According to ML-r²SCAN, orthorhombic Cu<sub>5</sub>Ru [Ibam] has a formation enthalpy of 0.13 eV per atom.

According to ML-GGA-PBEsol, the (010) surface of Ca2Ge3 [Cmcm] has a work function φ of 2.32 eV.

According to ML-r2SCAN+rVV10, boron aluminum titanium oxynitride glass (B<sub>0.44</sub>Al<sub>0.43</sub>Ti<sub>0.13</sub>O<sub>0.988</sub>N<sub>0.384</sub>) (remark: a learned potential made the glass) has a modulus of elasticity in tension of 122 GPa.

According to ML-r2SCAN+rVV10, the Cu(100)/PtS<sub>2</sub> monolayer contact has an unrelaxed W<sub>sep</sub> of 1.40 J/m^2.

At the ML-r2SCAN+rVV10 level, cubic Cl<sub>7</sub>Fr<sub>2</sub>P [Fm-3m] shows an electron effective mass of 0.51 m₀.

According to ML-r2SCAN+rVV10, a monoclinic As<sub>5</sub>Cd<sub>2</sub>In<sub>2</sub>Li<sub>5</sub>(100) slab [C2/m] has an E<sub>surf</sub> of 0.58 J/m^2.

At the ML-r2SCAN+rVV10 level, the strontium–aluminum anti-site defect pair in orthorhombic AlBO<sub>4</sub>Sr [Ccc2] (charge: 0) shows a formation energy of a close antisite pair of 3.90 eV.

At the ML-r²SCAN level, hexagonal In<sub>3</sub>Sc<sub>10</sub>Te<sub>3</sub> [P-62m] shows a Drude plasma frequency of 1.66 eV.

According to ML-r²SCAN, the BP(001)/V<sub>3</sub>Pt interface has an interface energy per unit area of 1.48 J/m^2.

At the ML-r2SCAN and r2SCAN+rVV10 level, SnTlAuGeS4 [C2] shows a total (electronic + ionic) dielectric constant of 18.1.

According to ML-HSE, monoclinic CdF<sub>2</sub>O<sub>2</sub>Pb<sub>2</sub> [C2/m] has an estimated energy gap of 3.32 eV.

According to ML-r²SCAN, La3SbN4 [R3m] has a K<sub>0</sub> of 93 GPa.